According to ML-r2SCAN meta-GGA, the (0001) surface of Ba3LaScS6 in R-3c (from the bulk band edges) has an ionization potential of 4.55 eV.
According to ML-r2SCAN meta-GGA, the (010) surface of europium tin iodide EuSnI4 in P2/c, monoclinic (from the bulk band edges) has an ionization potential of 4.10 eV.
According to ML-r²SCAN+rVV10, the (100) surface of CuAsTeSe in P21/c, monoclinic (from the bulk band edges) has an ionization potential of 4.66 eV.
According to ML-HSE06 hybrid DFT, the (112) surface of Cs2NaGdH4F2 in I4/mmm, tetragonal (from the bulk band edges) has an ionization potential of 4.09 eV.